Input parameters for LiBr0.12Cl0.88: ML-estimated highest phonon frequency = 6.9 THz
Input parameters for La3Al5Se12: ML-estimated refractive index = 2.74
Input parameters for Ba3TaAs3Se: ML-estimated room-temperature thermal conductivity = 1.61 W/(m K)
Input parameters for TaC0.9542N0.0398: ML-estimated hardness = 17.3 gigapascals
Input parameters for Rb2I6Se: ML-estimated enthalpy of formation ΔH_f = -0.62 eV/atom
Input parameters for orthorhombic CuSbPbS0.85Se2.15 (Pmn21, No. 31): ML-estimated band gap = 0.94 eV
Input parameters for Mg3PN: ML-estimated band gap = 1.60 eV
Input parameters for tetragonal Ba0.84Sr0.16MoO4 (space group I41/a, No. 88): ML-estimated in-plane lattice constant = 5.170 Å
Input parameters for HgIrO4: ML-estimated highest phonon frequency = 23 THz
Input parameters for YCuAs: ML-estimated room-temperature thermal conductivity = 5.1 W/(m K)
Input parameters for Mn3Zn0.6Co0.4H6O10: ML-estimated average atomic volume = 8.7 Å³